Estimates, from a fitted model

Columns: ML-estimated Debye temperature Θ_D [K]; ML-estimated formation enthalpy [eV/atom]; ML-estimated thermal conductivity [W/(m K)]
TbZr2: 222 -0.06 12
FeSiRu₂: 433 -0.37 25
Rh₀.₆₇S₁.₂B₀.₈: 438 -0.58 15
YSn₂Cu₉: 331 -0.20 38
LaNd₂IrO₆: 353 -3.01 2.0
La₃Ni₂Si₃PBi₄: 224 -0.70 3.9
Mo₄Ru₂Te₈: 176 -0.30 2.6
Ba₀.₂₄K₀.₇₆SbO₃: 462 -2.03 2.9
SrAg₂GeSe₄: 176 -0.77 0.51
Ba₂MnZn₂As₂Se₂: 226 -1.13 1.3
Nb₂Ge₃Cl₁₆: 170 -1.16 0.8
FeSnSe₃: 186 -0.42 2.5
BaZn₃Ni: 212 -0.23 15
La2.5Ga0.97Al0.03: 170 -0.41 3.8
As₀.₀₂₇₆Ti₀.₈₉₂₄Nb₀.₁₀₈Al₀.₉₇₂: 529 -0.44 18
Ca₃.₃₅La₀.₆₅Bi₃: 195 -1.02 1.1
BaAlAgS3: 256 -1.50 0.72
Ce2Ge5Re3: 268 -0.50 2.7
SbGa₃: 227 -0.07 19
NdNi₂GeAs: 334 -0.81 16
InPtS: 275 -0.61 5.0
ZnN: 447 0.10 8
La₃Pd₆Se₅: 212 -1.20 4.3
ErFe₂Bi₂Se₂O₄: 238 -1.57 1.4
Cmcm Zn4CoRh: 322 -0.26 26
BaP3: 267 -0.79 2.0
TiHf₄Ge₃: 323 -0.77 10
Na₃Zn₂SbO₆: 477 -1.87 2.7
GdFe₄N₁₂: 497 0.04 8.0
Na₃PrP₂: 337 -0.89 1.8
Im3̄m HfNb₂Mo: 266 -0.12 33
Nb₀.₈RhAs₀.₈P₀.₂: 320 -0.69 4.2